Task: estimate the ML-r2SCAN result for CoGeSe in P2$_{1}$.
Answer: stiffness matrix element C$_{33}$ 262 GPa

Q: What does ML-r2SCAN give for sodium sulfite (Na$_{2}$SO$_{3}$) in P2$_{1}$/c?
A: The stiffness matrix element C$_{33}$ is 70 GPa.

Task: estimate the ML-r2SCAN+U result for CaY2CoO6 in P21/c.
Answer: stiffness matrix element C$_{33}$ 235 GPa

Q: What does ML-r2SCAN give for InZn$_{4}$Ca$_{5}$ in P4/mmm?
A: The stiffness matrix element C$_{33}$ is 53 GPa.

Q: What does ML-r2SCAN give for Cu$_{6}$PtPd$_{5}$ in C2/m?
A: The stiffness matrix element C$_{33}$ is 247 GPa.

Q: What does ML-r2SCAN give for Sr2Ir2Ga2B in C2/m?
A: The stiffness matrix element C$_{33}$ is 91 GPa.

Task: estimate the ML-r2SCAN result for Zn$_{2}$Ir$_{2}$B in Cmcm.
Answer: stiffness matrix element C$_{33}$ 339 GPa

Q: What does ML-r2SCAN give for Rh$_{2}$OsSn$_{5}$Na$_{3}$K$_{9}$ in R3?
A: The stiffness matrix element C$_{33}$ is 29 GPa.

Q: What does ML-r2SCAN give for YAs2P3 in P21/m?
A: The stiffness matrix element C$_{33}$ is 116 GPa.

Q: What does ML-r2SCAN give for Ti$_{2}$LaB$_{6}$ in Immm?
A: The stiffness matrix element C$_{33}$ is 426 GPa.

Task: estimate the ML-r2SCAN result for La$_{2}$Ge$_{3}$ in Immm.
Answer: stiffness matrix element C$_{33}$ 121 GPa

Q: What does ML-r2SCAN+rVV10 give for Mg$_{2}$P$_{2}$Te$_{6}$ in C2/m?
A: The stiffness matrix element C$_{33}$ is 24 GPa.